Surrogate-model predictions

According to ML-r²SCAN+rVV10, fcc Ni (100)/trigonal SrMg2Bi2 (10-11) (remark: this method failed a lab check: work of separation) has an ideal work of separation (W_sep) of 1.79 J/m^2.

According to ML-r²SCAN+rVV10, monoclinic TaSb2 (20-1)/cubic CsF (100) (remark: this method failed a lab check: work of separation) has an ideal work of separation (W_sep) of 0.29 J/m^2.

According to ML-r²SCAN+rVV10, hexagonal Tb (10-10)/tetragonal Ta2B (001) has an ideal work of separation (W_sep) of 3.71 J/m^2.

According to ML-r²SCAN+rVV10, Cu3Au (111) on a rutile-structured SiO2 (110) substrate (remark: this method failed a lab check: a work of adhesion's change between two substrates) has a separation work of 0.73 J/m^2.

According to ML-r²SCAN+rVV10, hexagonal Dy (0001)/tetragonal Nb5Te4 (110) has an ideal work of separation (W_sep) of 1.89 J/m^2.

At the ML-r²SCAN+rVV10 level, Ni (111) on a V-terminated SrVO3 (001) substrate (remark: this method has passed no lab check, and failed one on pairs that react) shows a separation work of 1.8 J/m^2.

At the ML-r²SCAN+rVV10 level, Pnma Pt2Ge3(001) on P-3m1 La2O2S(0001) (remark: this method failed a lab check: work of separation) shows an ideal work of separation (W_sep) of 1.05 J/m^2.

According to ML-r²SCAN+rVV10, Fm-3m LaS(100) on F-43m BP(100) (remark: this method failed a lab check: work of separation) has an ideal work of separation (W_sep) of 1.67 J/m^2.

At the ML-r²SCAN+rVV10 level, δ-ZnCl2 (100)/cubic PbS (111) shows an ideal work of separation (W_sep) of 0.31 J/m^2.

At the ML-r²SCAN+rVV10 level, hexagonal Be (0001)/cubic AuZn (111) shows an ideal work of separation (W_sep) of 2.31 J/m^2.

According to ML-r²SCAN+rVV10, I4/mmm TiAl3(001) on Fm-3m Cs2TeBr6(100) (remark: this method failed a lab check: work of separation) has an ideal work of separation (W_sep) of 0.42 J/m^2.

According to ML-r²SCAN+rVV10, Fm-3m TaN(100) on P-3m1 HfS2(0001) (remark: this method failed a lab check: work of separation) has an ideal work of separation (W_sep) of 1.39 J/m^2.